These calculated values have been blurred a little, so none is exact

monoclinic HfO2, single Lu atom replacing Hf adjacent to Lu substituting for Hf
functional: approximate HSE06
remark: the host may rearrange around Lu_Hf–Lu_Hf(0)
fixed-charge binding energy (q = 0): 1.11 eV